Properties predicted by machine learning for real and hypothetical materials (not calculations).

ML-DFT-r2SCAN run on PdClF2 (space group P1, #1) finished: mean electron effective mass = 1.8 electron masses
ML-r²SCAN+rVV10 run on Hf2KSbSe6 (space group P-31m, #162) finished: mean electron effective mass = 1.1 electron masses
ML-r²SCAN+rVV10 run on Sn2B2O7 (space group C2/m, #12) finished: mean electron effective mass = 0.4 electron masses
ML-r²SCAN+rVV10 run on Cd2HgSeS2 (space group I-4m2, #119) finished: mean electron effective mass = 0.09 electron masses
ML-DFT-r2SCAN run on Ag2SiO5 (space group C2/c, #15) finished: mean electron effective mass = 1.8 electron masses
ML-DFT-r2SCAN run on Fe3Al3Nb2O14 (space group P4/mmm, #123) finished: mean electron effective mass = 6 electron masses
ML-r²SCAN+rVV10 run on In8Al4Na3Rb6As9P6 (space group Ibam, #72) finished: mean electron effective mass = 0.22 electron masses
ML-r²SCAN+rVV10 run on GaCrBa2Sb2Se4O5 (space group P-1, #2) finished: mean electron effective mass = 2.2 electron masses
ML-DFT-r2SCAN run on TaInTl2S5 (space group Cc, #9) finished: mean electron effective mass = 0.8 electron masses
ML-DFT-r2SCAN run on Cs2Pb2Po(CO3)F2 (space group P-6m2) finished: mean electron effective mass = 0.4 electron masses
ML-DFT-r2SCAN run on BeIn7V7O32S (space group P1, #1) finished: mean electron effective mass = 9 electron masses
ML-DFT-r2SCAN run on AlK2F5 (space group Cmcm, #63) finished: mean electron effective mass = 0.6 electron masses
ML-r²SCAN+rVV10 run on AgGaCaTeSe2 (space group Cmcm, #63) finished: mean electron effective mass = 0.25 electron masses
ML-r²SCAN+rVV10 run on Fr2KYI6 (space group Fm-3m) finished: mean electron effective mass = 1.4 electron masses
ML-r²SCAN+rVV10 run on Cd4SiSe6 (space group Cc, #9) finished: mean electron effective mass = 0.17 electron masses
ML-r²SCAN+rVV10 run on TcK2I2Br4 (space group P-6m2, #187) finished: mean electron effective mass = 3 electron masses
ML-r²SCAN+rVV10 run on InRbP (space group C2/m, #12) finished: mean electron effective mass = 0.3 electron masses
ML-r²SCAN+rVV10 run on C20H12Cl4N2O2 (space group P-1, #2) finished: mean electron effective mass = 5 electron masses
ML-r²SCAN+rVV10 run on GaNaGeSi2As2 (space group R3m, #160) finished: mean electron effective mass = 0.25 electron masses
ML-r²SCAN+rVV10 run on InTl2ULi2S6 (space group Fmm2, #42) finished: mean electron effective mass = 6 electron masses
ML-r²SCAN+rVV10 run on Fr2Te3 (space group Cmc21, #36) finished: mean electron effective mass = 0.4 electron masses
ML-DFT-r2SCAN run on PdK2Se2 (space group Ibam, #72) finished: mean electron effective mass = 1.1 electron masses
ML-DFT-r2SCAN run on ZnMgTe2 (space group P-4m2, #115) finished: mean electron effective mass = 0.17 electron masses